Task: estimate the ML-r2SCAN+rVV10 result for the Y-terminated YB2(11−21) (aluminium diboride structure)–CuZn(110) interface (remark: this method failed a lab check).
Answer: work of separation 2.27 J/m²

Q: What does ML-r2SCAN+rVV10 give for the SrHfO3(001) (orthorhombic perovskite structure)–CuZn(110) interface (remark: this method failed a lab check)?
A: The work of separation is 1.12 J/m².